ML-r2SCAN predicts that amorphous tantalum aluminum silicon oxide (Ta0.52Al0.33Si0.15O2.095) (remark: a learned potential made the glass) has an estimated bandgap with tail states of 3.73 eV.
an ML model of a learned potential predicts that amorphous Ge-S-Te (35 at.% S and 27 at.% Te, balance Ge) has a density of 4.09 g/cm³.
ML-HSE06 predicts that the (001) surface of BaAgAsTe3 [P21/m] (from the bulk band edges) has an ionization potential (IP) of 4.80 eV.
ML-r²SCAN+rVV10 with HSE06 band edges predicts that R-3m TlBiS2(10-14) on F-43m InP(110) has a ΔEv (film relative to the substrate) of 0.24 eV.
ML-r²SCAN with HSE06's shift gives amorphous Ag2Ge3 (remark: a learned potential made the glass; this method failed a lab check) an estimated Tauc gap energy ET of 0.57 eV.
ML-HSE06 predicts that N on Te's site in Y4Th3Te12 [Cm] (remark: further charges may be stable) has a charge-state transition level (0/−1) referenced to the VBM of 0.05 eV.
ML-r2SCAN predicts that Nb9As6Os5W5 [P1] has a ΔEf of -0.34 eV/atom.
ML-r²SCAN+U gives tetragonal Ba2Ti6O13 (barium titanium oxide) [I-4] a shear modulus of 47.0 GPa.
ML-r²SCAN+rVV10 with HSE06 band edges gives Co(0001) on CaZrO3(001) (orthorhombic perovskite structure) an n-SBH of 1.76 eV.
ML-HSE06 gives Cs2Li2TeSe [P4mm] an estimated band gap of 3.01 eV.
ML-r²SCAN+U predicts that trigonal Mg9Mn15Te21MoO6 (01-12) [P-3m1] has an ionization potential (IP) of 4.72 eV.
ML-r2SCAN predicts that a (11-20) slab of hexagonal Mg3InN3 (magnesium indium nitride) [P6_3/m] has an ionization potential (IP) of 4.29 eV.
ML-RPBE predicts that a (111) slab of tetragonal Y5Au4Sn intermetallic [P-4m2] has a ΔE_NH2* (RPBE) of -1.07 eV.
ML-r²SCAN+rVV10 with HSE06 band edges gives the point defect Br(Se) in rhombohedral Sb2Te2Se [R-3m] (in the growth that favours it most) (remark: further charges may be stable) an energy of defect formation with the Fermi level at the gap centre of 0.62 eV.
ML-r2SCAN predicts that a neutral Zr vacancy in Zr2CSe [P63/mmc] (Zr-rich) has a defect formation energy of 4.13 eV.
an ML model of a learned potential predicts that amorphous silicon strontium tantalum oxide (Si0.73Sr0.22Ta0.05O1.805) has a density of 3.05 g/cm³.